| Compound | Space group | Case | Method | Remark | Result |
|---|---|---|---|---|---|
| monoclinic O12Pb5RbY | Cm | - | ML-r2SCAN+rVV10 | - | modulus of rigidity (G) 30.1 GPa |
| orthorhombic ordered Mg0.75Zn0.25O | Pmmm | substitutional lithium on the zinc site | ML-DD-RSH-CAM | further charges may be stable | transition level ε(+/0) measured from the VBM 0.83 eV |
| Zr2Ni deposited on Ge(111) | - | - | ML-r2SCAN with HSE06 band edges | this method failed a lab check | Ec − EF at the interface 0.48 eV |
| cubic Mn | P4132 | dilute Al impurity | ML-r2SCAN meta-GGA | - | ΔH_sol (elemental solute reference) -0.66 eV |
| TlTaNbO2N3 | Cmc21 | - | ML-r2SCAN meta-GGA | - | predicted energy band gap 1.71 eV |
| smirnite (Bi2O5Te) | - | bismuth antisite on the tellurium site, at the chemical potential limit most favorable to the defect | ML-r2SCAN+rVV10 with HSE06 band edges | further charges may be stable | E_form (EF at midgap) 0.64 eV |
| monoclinic CaGeK8S16Sc6 | P2/m | (221)-oriented surface | ML-r2SCAN meta-GGA | - | ionization potential (IP) 4.62 eV |
| trigonal Li3NPd | P3m1 | (0001)-oriented surface | ML-r2SCAN meta-GGA | - | surface energy σ 0.52 J/m2 |
| monoclinic Ir4Ni3Ru2 | C2/m | - | ML-r2SCAN meta-GGA | - | bare plasma frequency ωpl 4.33 eV |
| trigonal Cu3I6Tm | P-31m | (11-23)-oriented surface | ML-r2SCAN+D4 | - | surface energy σ 0.15 J/m2 |
| tetragonal LaMgO4Y | I-4 | hydrogen interstitial | an ML model of the study of a defect (r2SCAN, against HSE06's band edges) | further charges may be stable | formation energy of the defect with the Fermi level at mid-gap, under growth conditions that favour it 0.81 eV |
| YScO3(100)/cubic PbTiO3(110) interface, lattice match 2 | - | - | ML-r2SCAN+rVV10 with HSE06 band edges | - | barrier height for holes going from YScO3 to PbTiO3 -0.84 eV |
| Ba3S2O7 | I4/mmm | - | ML-r2SCAN meta-GGA | - | mh 1.61 m₀ |
| YNb12N | I4/mmm | (110) surface | ML-r2SCAN meta-GGA | - | surface energy σ 2.06 J/m2 |
| trigonal NpO6PbSr | P-31c | - | ML-r2SCAN meta-GGA | - | predicted energy band gap 1.87 eV |
| trigonal CN2Nd2O2 | P-3m1 | (0001)-oriented surface, from the bulk band edges | ML-HSE06 hybrid DFT | 4f levels left out | ionization potential (IP) 6.44 eV |
| 53.8Al2O3-46.2TiO2 glass (mol%) | - | - | ML-r2SCAN+rVV10 | a learned potential made the glass | formation energy -3.25 eV/atom |
| 71B2O3-29P2O5 glass (mol%) | - | - | ML-r2SCAN meta-GGA | a learned potential made the glass | low-frequency dielectric constant 4.11 |
| monoclinic In4NiSn4W3 | C2/m | (100)-oriented surface | ML-RPBE | - | E_ads of CH3 (RPBE) 0.84 eV |
| orthorhombic Cu2PdSn | Pmn21 | (100)-oriented surface | ML-r2SCAN meta-GGA | - | r²SCAN adsorption energy of OOH 3.55 eV |
| interface between Ir(111) and MoSi-terminated A15-type Mo3Si(001) | - | - | ML-r2SCAN+rVV10 | this method failed a lab check | ideal work of separation (W_sep) 4.79 J/m2 |
| Ca74Ba21La5 glass | - | - | ML-r2SCAN meta-GGA | a learned potential made the glass | ρ 2.59 g/cm³ |
| monoclinic As2S5Sc5Ti3 | C2/m | - | ML-r2SCAN meta-GGA | - | bulk modulus K 103 GPa |
| monoclinic Br4CsSc | C2/c | - | ML-HSE06 hybrid DFT | - | predicted energy band gap 4.51 eV |
| ZrTeS | R3m | - | ML-HSE06 hybrid DFT | - | predicted energy band gap 0.21 eV |
| Ta(100)/PrOI(001) contact, lattice match 2 | - | - | ML-r2SCAN+rVV10 with HSE06 band edges | this method failed a lab check; 4f levels left out | Ec − EF at the interface 0.73 eV |
| Ge/Al0.0625Ga0.9375As0.6875P0.3125 heterojunction, (110) orientation, at the in-plane lattice constant of GaAs | - | - | ML-HSE06 with spin–orbit coupling | this method failed a lab check | barrier height for holes going from Ge to Al0.0625Ga0.9375As0.6875P0.3125 0.73 eV |
| monoclinic CrN4Y2 | P21/m | - | ML-HSE06 hybrid DFT | - | predicted energy band gap 2.17 eV |
| Sb51Se44Si5 glass | - | - | ML-r2SCAN+rVV10 | a learned potential made the glass | formation energy -0.12 eV/atom |
| tetragonal Cl3OTa | P42/mnm | (301)-oriented surface, from the bulk band edges | ML-r2SCAN meta-GGA | - | ionization potential (IP) 8.11 eV |
| orthorhombic AgCs3Cu2STe2 | Cmcm | pair of Cs_Ag and Ag_Cs antisite defects, charge: 0 | ML-r2SCAN+rVV10 | - | E_f (close antisite pair) 1.98 eV |
| tetragonal Ga10Ho2Ir | I4/mmm | (001)-oriented surface | ML-r2SCAN meta-GGA | - | work function Φ 4.20 eV |